crystalline Zr3TiN4 on amorphous ZrO2 with 2 O/nm² between them by ML-r²SCAN (remark: a learned potential made the glass) → unrelaxed work of separation 4.3 J/m²